Estimates, from a fitted model

# ML-estimated transverse sound speed [km/s]; ML-estimated total thermal conductivity [W/(m K)]; ML-estimated average atomic volume [Å³]; ML-estimated highest Γ-point phonon frequency [cm⁻¹]
TiNiN: 4.2, 15.0, 10.16, 590
Zr3GeC2: 4.2, 27.0, 15.05, 600
SrSbPt: 1.9, 16.8, 26.2, 180
V3Si0.9Ge0.1: 3.7, 15.7, 13.23, 350
dysprosium titanium zinc oxide Dy6Ti2Zn2O15: 3.2, 1.86, 12.65, 740
strontium neodymium oxide SrNd2O4: 3.0, 1.92, 15.91, 560
LuNi0.8Co0.2Sb: 2.6, 2.58, 20.2, 210
V2AsSe: 3.0, 6.1, 16.22, 310
AlHCl2: 2.5, 5.5, 20.1, 1500
calcium tin antimonide CaSnSb2: 1.8, 9.6, 29.9, 190
chromium hexafluoride: 1.7, 1.57, 13.44, 850
CaMn1.29Ni0.58As1.5P0.5: 2.7, 4.11, 18.30, 330
Ni4Sb9.1Sn2.9: 2.3, 18.7, 22.7, 220
Li3P3H5N: 2.8, 2.37, 12.82, 2400